β-Al0.5In0.5GaO3/β-Al0.5Ga1.5O3 on β-Al0.25Ga1.75O3(010) was studied in an ML model of a dielectric-dependent hybrid with spin–orbit coupling (remark: this method failed a lab check), where its conduction band offset Ec(β-Al0.5Ga1.5O3) − Ec(β-Al0.5In0.5GaO3) equals 0.6 eV.